Surrogate-model predictions

Crystal  Method  Remark  Ideal work of separation [J/m²]
Pm-3n Cr3Si(100) on Pm-3m BaSnO3(100)  ML-predicted r²SCAN+rVV10  this method failed a lab check: work of separation  2.5
Nb3Si2(100) deposited on Tb(10-11)  ML-predicted r²SCAN+rVV10  -  3.49
AuI(001) deposited on BeO(10-10)  ML-predicted r²SCAN+rVV10  -  0.29
Fm-3m TiN(100) on Pnnm Ti2Se(100)  ML-predicted r²SCAN+rVV10  -  2.02
Pnma Ir2Si(100) on Cmc21 Sr2Nb2O7(010)  ML-predicted r²SCAN+rVV10  this method failed a lab check: work of separation  0.93
Cu(111) deposited on Ru2B3(10-10)  ML-predicted r²SCAN+rVV10  -  3.64
Zn(0001) deposited on AuZn(111)  ML-predicted r²SCAN+rVV10  -  1.86
TmTl(111) deposited on B6O(10-11)  ML-predicted r²SCAN+rVV10  this method failed a lab check: work of separation  3.31
Cu3Au(111) on V2C(110)  ML-predicted r²SCAN+rVV10  this method has passed no lab check, and failed one on pairs that react  3.31
ZnSiO3(110) deposited on AlAs(110)  ML-predicted r²SCAN+rVV10  -  1.12
C2/m CoGe(001) on Pbam Y4C5(100)  ML-predicted r²SCAN+rVV10  -  2.63
Ta2C(10-10) deposited on MgSiN2(100)  ML-predicted r²SCAN+rVV10  this method failed a lab check: work of separation  4.03
Be(0001) on Ti2N(101) (anti-rutile structure)  ML-predicted r²SCAN+rVV10  this method has passed no lab check, and failed one on pairs that react  3.19
Mg3Sb2(0001) deposited on ZnSe(110)  ML-predicted r²SCAN+rVV10  -  0.71
Ta2Ni(101) deposited on NiSi2(111)  ML-predicted r²SCAN+rVV10  -  4.16
R-3c Cr2O3(0001) on F-43m AlSb(111)B  ML-predicted r²SCAN+rVV10  -  2.05